Machine-learning estimates, not calculations

With estimated HSE06, we obtain for the first-neighbour pair formed by the As_Hf substitutional defect and a single La atom replacing Hf in monoclinic HfO2 a stabilization energy of the pair in As_Hf(+1) + La_Hf(0) → As_Hf–La_Hf(+1) of 0.81 eV.